{"compound": "La₂Ce₂Al₇Si₄Os₂", "space_group": "Amm2, #38", "method": "ML-r²SCAN", "cohesive energy per atom [eV atom⁻¹]": 5.09}
{"compound": "Sr₂AlGeP", "space_group": "P2₁/m, #11", "method": "ML-r2SCAN + spin-orbit coupling", "spin-splitting energy ΔE (CB) [meV]": 0.0}
{"compound": "CaPd₃Mg", "space_group": "P4mm, #99", "method": "ML-r²SCAN", "Im ε_inter at ħω = 5 eV": 4.22}
{"compound": "MgPdAl3", "space_group": "Pnma", "method": "ML-r²SCAN", "average sound velocity [km/s]": 3.44}
{"compound": "Mg₄ThTi₅O₁₆", "space_group": "Cm, #8", "system": "at 300 K", "method": "ML-r²SCAN", "median lifetime of heat-carrying phonons [ps]": 8.4}
{"compound": "Ca₂FeSiPS₇", "space_group": "Pnma, #62", "method": "ML-r2SCAN+rVV10", "phonon contribution to the Helmholtz free energy (T = 100 K) [meV/atom]": 41.9}
{"compound": "Sc₂As", "space_group": "P6̄2m, #189", "method": "ML-r²SCAN", "volume per atom [Å3/atom]": 19.8}
{"compound": "Mo5Sb4", "space_group": "I4/m", "method": "ML-r²SCAN", "√⟨v_F²⟩ [×10⁵ m/s]": 3.62}